Estimates, from a fitted model

Columns: ML-estimated direct band gap [electron volts]; ML-estimated modulus of compression [gigapascals]
CrSi₃P₃: 0.89 90
BiS₀.₇₂Se₀.₂₈I: 1.48 24
Cr₂Cu₂Mg₃S₈: 1.32 73
AgBi₀.₉Ge₀.₁O₂: 2.53 62
AlHf₂Sr₂N₅: 2.45 150
GeBiTe₃ (R3̄): 0.49 34
Cs2AgBiBr3.35I2.65: 2.29 21
Sc2Hg2As4S11: 2.10 31
TiP2H16C6I2 (P-1): 2.89 9
LiO4SiDy (P21/c): 7.06 120
InS₃Si: 3.13 36
I₇In₂Ag: 2.41 12
La₁.₄Bi₀.₆S₃: 1.79 62
Sb2H18C3I9N3: 2.23 11
PbNBr: 2.62 32
Mo₀.₉₉Re₀.₀₁Se₂: 1.45 46